Formula	Symmetry	Theory	Surface energy [J/m²]
orthorhombic Ba2S4SnSr (1 0 1) surface	Imma	ML-r2SCAN+rVV10	0.50